Machine-learning estimates, not calculations

| compound | case | theory | result |
|---|---|---|---|
| 4H-SiC | complex of substitutional Ni on the C sublattice and a K atom at an interstitial site | ML-HSE06 | binding energy (positive if they attract) (Ni_C(+2) + K_i(+1) → Ni_C–K_i(+3)) -0.46 eV |
| anatase TiO2 | Zn atom occupying a Ti site beside Ag on the Ti site | estimated HSE06 | equilibrium binding energy at the host's own trapped hole's level 0.54 eV |